- Sr4Nb2TeO12 [R3m], interstitial Te, in the growth that favours it most: ML-r2SCAN with HSE06 band edges (remark: further charges may be stable) defect formation energy at mid-gap 4.39 eV
- Ag2MoS4 [No. 121], (1 1 0) surface, from the bulk band edges: ML-r2SCAN+rVV10 VBM depth below vacuum 5.86 eV
- Al [Fm-3m], dilute Mo solute: ML-DFT (r2SCAN) solution energy E_sol (elemental solute reference) -0.88 eV
- Ag2Zn2O5 [No. 33], Y_Zn: an ML model of the study of a defect (r2SCAN, against HSE06's band edges) (remark: further charges may be stable) defect formation energy for a midgap Fermi level, minimized over the allowed atomic chemical potentials 1.14 eV
- a-In10Ge44Se46: ML-r2SCAN+rVV10 (remark: a learned potential made the glass) Young's modulus 36.7 GPa
- Tl3Sn on amorphous Al2O3: ML-DFT (r2SCAN) (remark: a learned potential made the glass) W_sep (unrelaxed) 0.27 J m-2
- Co76Y14B10 amorphous alloy: ML-DFT (r2SCAN) (remark: a learned potential made the glass) energy of formation 0.01 eV/atom
- Y29Ga7Ag16Ir7Rh [P3m1], (10-12) surface: ML-DFT (r2SCAN) workfunction 3.22 eV
- hafnium (Hf) [No. 194], yttrium dissolved at low concentration: ML-DFT (r2SCAN) solution energy E_sol (elemental solute reference) 0.64 eV
- K3Pd8Hg [No. 194], (11-28) surface: ML-r2SCAN+rVV10 workfunction 3.42 eV
- Na4MgCdBr8 [No. 139]: ML-r2SCAN+rVV10 electron band mass 0.42 m_e
- amorphous 56.4SiO2·28.2Sc2O3·15.4MgO: ML-DFT (r2SCAN) (remark: a learned potential made the glass) estimated gap with tail states 4.29 eV
- Mg2CrTaN4 [No. 10], Cr/Ta site exchange, charge: 0: ML-DFT (r2SCAN) swap energy ΔE_swap for two nearby atoms -0.40 eV
- CoMnMg2 [P4/mmm]: ML-DFT (r2SCAN) ħω_p 4.27 eV
- Pm-3m BaZrO3(100) on Cmcm CrB(111): ML-r2SCAN+rVV10 (remark: this method failed a lab check) work of separation 1.62 J m-2
- Al3Sc (111) coating on NbB (111): ML-r2SCAN+rVV10 (remark: this method failed a lab check) work of separation 3.31 J m-2